According to ML-HSE06 hybrid DFT, a V_Si center in triclinic K4Si3Se8 [P1, triclinic] (remark: further charges may be stable) has a (+1/0) level relative to the valence band maximum of 0.56 eV.
According to ML-r2SCAN with HSE06 band edges, a P_Ga center in orthorhombic GaIn4P5 [Imm2, orthorhombic] (remark: further charges may be stable) has a (+1/0) level relative to the valence band maximum of 0.99 eV.